{"compound": "amorphous Se40As8S52", "method": "ML-HSE06", "remark": "a learned potential made the glass", "predicted E_gap (excl. tail states) [eV]": 2.62}
{"compound": "a-Sc12.9Si10.7Ta9.9Al3.3O48.7N14.5", "method": "ML-HSE06", "remark": "a learned potential made the glass", "predicted bandgap with tail states [eV]": 3.93}
{"compound": "amorphous Ge17Ga3Se80", "method": "ML-r2SCAN+D3", "remark": "a learned potential made the glass", "predicted E_gap (excl. tail states) [eV]": 1.68}
{"compound": "a-Ge-Se-Te (27 at.% Se and 19 at.% Te, balance Ge)", "method": "ML-HSE06", "remark": "a learned potential made the glass", "predicted E_gap (excl. tail states) [eV]": 1.46}
{"compound": "amorphous Si48S52", "method": "ML-HSE06", "remark": "a learned potential made the glass", "predicted E_gap (excl. tail states) [eV]": 2.87}
{"compound": "a-Al20.5Si19.7O38.8N20.9", "method": "ML-r2SCAN", "remark": "a learned potential made the glass", "predicted bandgap with tail states [eV]": 3.44}
{"compound": "a-Se-Ge-Te (34 at.% Ge and 26 at.% Te, balance Se)", "method": "ML-HSE06", "remark": "a learned potential made the glass", "predicted E_gap (excl. tail states) [eV]": 1.65}
{"compound": "a-Se-Ge-Sb (26 at.% Ge and 8 at.% Sb, balance Se)", "method": "ML-r2SCAN+D3", "remark": "a learned potential made the glass", "predicted E_gap (excl. tail states) [eV]": 1.72}
{"compound": "a-Sr23.8Si21.1O33.6N21.5", "method": "ML-r2SCAN", "remark": "a learned potential made the glass", "predicted bandgap with tail states [eV]": 2.59}
{"compound": "a-S-Si-Ga (37 at.% Si and 19 at.% Ga, balance S)", "method": "ML-HSE06", "remark": "a learned potential made the glass", "predicted E_gap (excl. tail states) [eV]": 2.33}
{"compound": "a-Se-Ge-Si (24 at.% Ge and 15 at.% Si, balance Se)", "method": "ML-HSE06", "remark": "a learned potential made the glass", "predicted E_gap (excl. tail states) [eV]": 2.39}
{"compound": "a-GeS3", "method": "ML-r2SCAN+D3", "remark": "a learned potential made the glass", "predicted E_gap (excl. tail states) [eV]": 2.45}
{"compound": "amorphous Ga6As6S88", "method": "ML-r2SCAN+D3", "remark": "a learned potential made the glass", "predicted E_gap (excl. tail states) [eV]": 2.06}
{"compound": "a-Y-Si-O (cation ratio Y:Si = 76:24)", "method": "ML-HSE06", "remark": "a learned potential made the glass", "predicted bandgap with tail states [eV]": 5.25}
{"compound": "a-S-Te-Se-Si-Y (25 at.% Te, 10 at.% Se, 5 at.% Si and 5 at.% Y, balance S)", "method": "ML-HSE06", "remark": "a learned potential made the glass", "predicted E_gap (excl. tail states) [eV]": 1.90}
{"compound": "a-Ta-Y-Si-Sr-O (cation ratio Ta:Y:Si:Sr = 49:35:10:6)", "method": "ML-HSE06", "remark": "a learned potential made the glass", "predicted bandgap with tail states [eV]": 4.97}
{"compound": "a-Sc-Sr-O (cation ratio Sc:Sr = 65:35)", "method": "ML-HSE06", "remark": "a learned potential made the glass", "predicted bandgap with tail states [eV]": 4.71}
{"compound": "a-S-Ge-Te-As (16 at.% Ge, 16 at.% Te and 13 at.% As, balance S)", "method": "ML-HSE06", "remark": "a learned potential made the glass", "predicted E_gap (excl. tail states) [eV]": 2.36}
{"compound": "amorphous As87Ta7Y6 oxide", "method": "ML-r2SCAN", "remark": "a learned potential made the glass", "predicted bandgap with tail states [eV]": 3.33}
{"compound": "amorphous yttrium titanium germanium oxynitride (Y0.43Ti0.38Ge0.19O1.343N0.295)", "method": "ML-HSE06", "remark": "a learned potential made the glass", "predicted bandgap with tail states [eV]": 3.67}
{"compound": "a-Se-Sb-Te-Si (23 at.% Sb, 16 at.% Te and 7 at.% Si, balance Se)", "method": "ML-r2SCAN+D3", "remark": "a learned potential made the glass", "predicted E_gap (excl. tail states) [eV]": 1.31}
{"compound": "a-Se-As (13 at.% As, balance Se)", "method": "ML-HSE06", "remark": "a learned potential made the glass", "predicted E_gap (excl. tail states) [eV]": 2.17}
{"compound": "a-Ti-Si-Y-O (cation ratio Ti:Si:Y = 85:12:3)", "method": "ML-r2SCAN", "remark": "a learned potential made the glass", "predicted bandgap with tail states [eV]": 2.80}
{"compound": "amorphous Sb11Si5Ga59Te25", "method": "ML-HSE06", "remark": "a learned potential made the glass", "predicted E_gap (excl. tail states) [eV]": 1.56}
{"compound": "a-Sr-Si-Y-O (cation ratio Sr:Si:Y = 47:34:19)", "method": "ML-HSE06", "remark": "a learned potential made the glass", "predicted bandgap with tail states [eV]": 5.08}
{"compound": "a-Se-As-Ge (40 at.% As and 14 at.% Ge, balance Se)", "method": "ML-HSE06", "remark": "a learned potential made the glass", "predicted E_gap (excl. tail states) [eV]": 2.04}
{"compound": "amorphous Si68Sr32 oxide", "method": "ML-r2SCAN", "remark": "a learned potential made the glass", "predicted bandgap with tail states [eV]": 4.30}
{"compound": "amorphous Si71La29 oxynitride with 20% N", "method": "ML-r2SCAN", "remark": "a learned potential made the glass", "predicted bandgap with tail states [eV]": 3.54}
{"compound": "a-Te-Ge-Si-Ga (28 at.% Ge, 20 at.% Si and 6 at.% Ga, balance Te)", "method": "ML-r2SCAN+D3", "remark": "a learned potential made the glass", "predicted E_gap (excl. tail states) [eV]": 1.13}
{"compound": "amorphous Sb41La34Y19Ti6 oxynitride with 31% N", "method": "ML-HSE06", "remark": "a learned potential made the glass", "predicted bandgap with tail states [eV]": 3.19}
{"compound": "a-Te-Ge-Se-As (23 at.% Ge, 14 at.% Se and 6 at.% As, balance Te)", "method": "ML-r2SCAN+D3", "remark": "a learned potential made the glass", "predicted E_gap (excl. tail states) [eV]": 1.04}
{"compound": "a-Si27.7La7.8Y1.5O50.4N12.6", "method": "ML-HSE06", "remark": "a learned potential made the glass", "predicted bandgap with tail states [eV]": 4.69}